Rough figures, taken from calculations and perturbed at random

crystal & space group & case & theory & remark & result \\
\hline
cubic Y2O3 & Ia-3 & N on O's site next to interstitial H & approximate HSE06 & - & transition level above valence band (+4/+3) 1.24 eV \\
α-gallium nitride & - & manganese–phosphorus defect pair (Mn$_{\mathrm{Ga}}$–P$_{\mathrm{N}}$) & approximate HSE06 & - & transition level above valence band (0/-1) 2.66 eV \\
tetragonal HfSiO$_{4}$ (hafnium silicate) & I4$_{1}$/amd & antisite silicon on the hafnium sublattice & approximate HSE06 & - & transition level above valence band (0/-1) 5.17 eV \\
cubic C (carbon) & Fd$\bar{3}$m & arsenic–nitrogen defect pair (As$_{\mathrm{C}}$–N$_{\mathrm{C}}$) & approximate HSE06 & - & transition level above valence band (+2/+1) 2.25 eV \\
cubic Sc2O3 & Ia-3 & Sc vacancy & approximate HSE06 & the host may rearrange around v_Sc(+2); the host may rearrange around v_Sc(+1); a lower state of v_Sc(+2) may be missing & transition level above valence band (+2/+1) 0.54 eV \\
diamond cubic silicon & Fd$\bar{3}$m & bismuth-vacancy complex (Bi$_{\mathrm{Si}}$–V$_{\mathrm{Si}}$) & approximate HSE06 & - & transition level above valence band (+1/0) 0.39 eV \\
alpha-Al2O3 & R-3c & Ga on Al's site next to interstitial O & approximate HSE06 & the host may rearrange around Ga_Al–O_i(+2) & transition level above valence band (+2/+1) 0.48 eV \\
anatase titanium dioxide & I4$_{1}$/amd & niobium–vacancy defect pair (Nb$_{\mathrm{Ti}}$–V$_{\mathrm{O}}$) & approximate HSE06 & at or just beyond a band edge in HSE06 & transition level above valence band (+3/+2) 3.88 eV \\